About these data: all values are estimated by a machine-learned model of the named method and are neither calculated nor measured. Some random noise has been added.

Surrogate HSE06 | a defect pair in wurtzite ZnO with a single Ti atom replacing Zn next to the Sc interstitial | association energy (energy released on pairing, with all species neutral) | about -0.4 eV
System: the nearest-neighbour pair of Se occupying one Ge site and an interstitial B atom in Ge; functional: surrogate HSE06; pair dissociation energy (energy needed to split the neutral pair into isolated neutral defects): about 2.4 eV.
Our surrogate r2SCAN estimate of the segregation energy (dopant energy at the best interface site minus that inside the semiconductor) for the Pt_i defect at an interface site in the Eu/Si(001) stack (remark: an idealized interface) is about -7.0 eV.
The entry for B on the Si sublattice at the interface of Si(111) with an overlayer of LaB6 (relaxed from COD 2104747) (remark: an idealized interface) records the surrogate r2SCAN dopant segregation energy as -0.3 eV.
Within the surrogate r2SCAN approximation, the dopant segregation energy (best interface site relative to the semiconductor interior, negative if the interface is preferred) for the amorphous HfSiO4/Si(001) heterointerface hosting a single Zn interstitial (remark: an idealized interface; a learned potential made the glass) takes the value -0.8 eV.
When the Au(001)-on-TaB(101) (CrB structure) interface carrying 3.8e14 F atoms per square centimetre (remark: this method has passed no lab check, and failed one on pairs that react) is treated with surrogate r2SCAN+rVV10, the relaxed work of adhesion is 1.9 J/m2.
Entry for a substitutional As atom at the interface of amorphous Zr0.9Al0.1O1.95 on Si(001) (remark: an idealized interface; a learned potential made the glass): surrogate r2SCAN segregation energy (negative when the best interface site is more stable than a site inside the semiconductor) = -0.6 eV.
For Pd on Si(001) with the Al-on-Si substitution at the interface (remark: an idealized interface), the surrogate r2SCAN interfacial dopant segregation energy is about -1.56 eV.
